Surrogate-model predictions

Compound, Method, Remark, Work of separation W_sep [J/m²]
TiSi₂ (010) [Fddd] on WSe₂ (0001) [P6₃/mmc], estimated r²SCAN+rVV10, this method failed a lab check: work of separation, 0.4